ML-r2SCAN meta-GGA gives Ca2Pd2Al [Fdd2] a negative of the ratio of the real to the imaginary part of the permittivity at 633 nm of 0.92. ML-r2SCAN meta-GGA gives Cu4Rh3Ni2 [C2/m] a negative of the ratio of the real to the imaginary part of the permittivity at 633 nm of 0.65. ML-r2SCAN meta-GGA predicts that AgCu2Co4Sc4 [R3m] has a negative of the ratio of the real to the imaginary part of the permittivity at 633 nm of 0.13. ML-r2SCAN meta-GGA predicts that Sr2CuSn5 [Cmcm] has a negative of the ratio of the real to the imaginary part of the permittivity at 633 nm of 0.24.